crystal, functional, remark, ΔVT [V]
"amorphous SiO2/HfO2 with an oxide layer of 50% Al and 50% Ho, at 10.9×10¹⁴ cations/cm²", ML-DFT (r2SCAN), a learned potential made the glass; this method failed a lab check; the HfO2 is largely crystalline, -0.152